Machine-learning estimates, not calculations

Sb(0001)/Sn₂S₃(101) interface; estimated r2SCAN+rVV10 (remark: this method failed a lab check: work of separation); ideal work of separation (W_sep) 0.24 J/m²
Pna21 MgSiN2(100) on R-3m RbDyS2(10-11); estimated r2SCAN+rVV10; ideal work of separation (W_sep) 0.87 J/m²